Estimated by a model fitted to DFT

We ran surrogate r2SCAN+rVV10 on Pnma PdGe(011) on I4/mmm WSi2(101) and found that its work per unit area to separate the interface into two free surfaces is 2.2 J m-2.

We ran surrogate r2SCAN+rVV10 on Fm-3m Au(111) on R3m GeTe(11-20) (remark: this method failed a lab check: work of separation) and found that its work per unit area to separate the interface into two free surfaces is 1.08 J m-2.